crystal & symmetry & theory & result \\
\hline
tetragonal ZrTi₂Pb₂O₁₀ & I4̄, #82 & ML-r2SCAN meta-GGA & ε_∞ (r2SCAN) 6.45 \\
orthorhombic Sr₂SiO₄ (strontium orthosilicate) & Pnnm, #58 & ML-HSE06 hybrid DFT & electronic dielectric constant 2.83 \\
Sc2BeAl2W2O13 & P-1 & ML-HSE06 hybrid DFT & electronic dielectric constant 4.27 \\
orthorhombic KPtVO₄ & Pnma, #62 & ML-r2SCAN+U and HSE06 & electronic dielectric constant 4.01 \\
Sr6Ac3Hf2H6Cl3O16 & P-1 & ML-r2SCAN meta-GGA & ε_∞ (r2SCAN) 3.33 \\
monoclinic LiCuMn₂O₆ & Cm, #8 & ML-HSE06 hybrid DFT & electronic dielectric constant 6.00 \\
monoclinic Mn₃(SeO₃)₂F₂ & C2/m, #12 & ML-HSE06 hybrid DFT & electronic dielectric constant 3.11 \\
monoclinic CuCrTiO₄ & P2₁, #4 & ML-HSE06, on the structure from r2SCAN+U & HSE06 electronic dielectric constant 5.85 \\
orthorhombic CaNi₂Sc(PO₄)₃ & Imma, #74 & ML-r2SCAN+U and PBEsol+U & electronic dielectric constant 3.41 \\
orthorhombic CaZn₂O₃ & Immm, #71 & ML-HSE06 hybrid DFT & electronic dielectric constant 3.95 \\
BaYCuO3 & C2/m & ML-HSE06 hybrid DFT & electronic dielectric constant 4.06 \\
monoclinic LuMnSe₂ & C2/m, #12 & ML-r2SCAN meta-GGA & ε_∞ (r2SCAN) 8.2 \\
orthorhombic LiInBr₄ & P2₁2₁2₁, #19 & ML-HSE06 hybrid DFT & electronic dielectric constant 3.22 \\
monoclinic GaVF₅ & C2/c, #15 & ML-HSE06 hybrid DFT & electronic dielectric constant 2.18 \\
monoclinic Sr₅Zr₃Ge₂O₁₅ & P2₁, #4 & ML-HSE06 hybrid DFT & electronic dielectric constant 3.66 \\
hexagonal GaSi₃N₅ & P6₃/m, #176 & ML-HSE06 hybrid DFT & electronic dielectric constant 4.03 \\
monoclinic W₂SeS₃ & Pm, #6 & ML-HSE06 hybrid DFT & electronic dielectric constant 10.6 \\
monoclinic Cu₄MnSi₂Se₇ & C2, #5 & ML-r2SCAN and PBEsol+U & electronic dielectric constant 10.0 \\
TlPdPS4 & I4/mcm & ML-HSE06 hybrid DFT & electronic dielectric constant 5.84 \\
K2SrP4O12 & I-4 & ML-PBE0 & electronic dielectric constant 2.25 \\
triclinic MgAsN₃ & P1, #1 & ML-HSE06 hybrid DFT & electronic dielectric constant 4.34 \\
orthorhombic Cs₄P₂Se₆·4H₂O & Pnnm, #58 & ML-r2SCAN meta-GGA & electronic dielectric constant 3.53 \\
cubic Ga₇As₅Se₃ & P2₁3, #198 & ML-r2SCAN meta-GGA & electronic dielectric constant 9.8 \\
trigonal MgMn₄V₃Sb₄O₂₄ & P3̄1c, #163 & ML-r2SCAN+U and PBEsol+U & electronic dielectric constant 6.37 \\
BaHfWO6 & P212121 & ML-HSE06 hybrid DFT & electronic dielectric constant 3.76 \\
tetragonal NaMg₂GaTe₄ & I4̄, #82 & ML-r2SCAN meta-GGA & ε_∞ (r2SCAN) 5.52 \\
NaSi5BN4O6 & P212121 & ML-HSE06 hybrid DFT & electronic dielectric constant 2.68 \\
C18H22N4O4 & P-1 & ML-HSE06 hybrid DFT & electronic dielectric constant 2.86 \\
rhombohedral Ho₃YO₆ & R3̄, #148 & ML-r2SCAN meta-GGA & ε_∞ (r2SCAN) 3.73 \\
InGa2Sb3O9 & R3 & ML-r2SCAN meta-GGA & electronic dielectric constant 4.30 \\
monoclinic C₁₀H₁₄S₂ & C2/c, #15 & ML-HSE06 hybrid DFT & electronic dielectric constant 2.95 \\
rhombohedral MgWF₆ & R3̄, #148 & ML-r2SCAN+U and HSE06 & electronic dielectric constant 2.16 \\